Values estimated by a neural network for real and hypothetical materials (not first-principles results):

O<sub>32</sub>Pb<sub>16</sub>RuTi<sub>7</sub> (I222, #23) was studied in ML-r2SCAN, where its formation energy equals -2.01 eV/atom.
Within ML-r2SCAN on a learned potential's paths, F<sub>i</sub> migration in rhombohedral gallium fluoride (ion charge: -1, path: the easiest) is found to have a migration barrier of 0.12 eV.
Within ML-r2SCAN+rVV10, Ag2BaSnSe4(010) on top of BaSe3(001) (remark: this method failed a lab check) is found to have a work of separation of 0.53 J/m².
F<sub>5</sub>LiPd (C2/c, #15) was studied in ML-r2SCAN, where its formation energy equals -1.94 eV/atom.
Within ML-r2SCAN, Al<sub>5</sub>Ca<sub>7</sub>Sc<sub>3</sub>Se<sub>15</sub>Te<sub>3</sub> (Pmc2<sub>1</sub>, #26) is found to have a formation energy of -1.69 eV/atom.
Within ML-r2SCAN with hybrid band edges, an a-In<sub>2</sub>O<sub>3</sub>/SiGe gate stack (remark: a learned potential made the glass; this method failed a lab check) is found to have an electron barrier of -1.35 eV.
Within ML-r2SCAN, As3N5 (C2/c) is found to have a predicted band gap of 2.10 eV.
As<sub>4</sub>BeGe<sub>2</sub>Mg (I-4, #82) was studied in ML-r2SCAN and r2SCAN+rVV10, where its electronic permittivity equals 11.1.
Within ML-HSE06, MnAlNbO5 (P-1) is found to have a predicted band gap of 3.42 eV.
Within ML-HSE06, the (10-12) surface of ZnCl2 (P-3m1) (from the bulk band edges) is found to have an ionization energy of 8.75 eV.
a ZrPd<sub>3</sub> contact on Si(111) was studied in ML-r2SCAN, where its interface energy equals 0.63 J/m².
The (211) surface of Ge3Se (Imma) was studied in ML-RPBE, where its work function equals 4.53 eV.